Estimates, from a fitted model

For each compound: ML-estimated phonon thermal conductivity [W/m·K]; ML-estimated melting point T_m [K]; ML-estimated bulk modulus [GPa]; ML-estimated volume per atom [Å³]
YAgP$_{2}$ 3.70 1435 92 18.83
TiGeRh$_{2}$ 5.9 1886 208 13.99
Te$_{2}$TlTm 0.90 1496 33.5 33.1
EuCd$_{2}$Sb$_{1.9}$Ge$_{0.1}$ 1.21 1108 41.6 29.3
OsLa$_{3}$ 1.44 1204 42.5 30.8
OsCoTe 7.2 1503 98 17.22